Surrogate-model predictions.

[ML-r²SCAN with hybrid band edges] interface between a-Mg0.8Al0.2O1.1 and 4H-SiC (remark: a learned potential made the glass; this method failed a lab check): barrier height for electrons going from the semiconductor to the insulator = 0.13 eV
[ML-r²SCAN with hybrid band edges] interface between a-Y0.9Si0.1O1.55 and Si3Ge (remark: a learned potential made the glass; this method failed a lab check): barrier height for electrons going from the semiconductor to the insulator = 2.05 eV
[ML-r²SCAN with hybrid band edges] amorphous Sc0.7B0.3O0.91N0.39 on Ge (remark: a learned potential made the glass; this method failed a lab check): barrier height for electrons going from the semiconductor to the insulator = 2.49 eV
[ML-r²SCAN with hybrid band edges] interface between a-Al0.9Zr0.1N1.03 and Si (remark: a learned potential made the glass; this method failed a lab check): barrier height for electrons going from the semiconductor to the insulator = 0.77 eV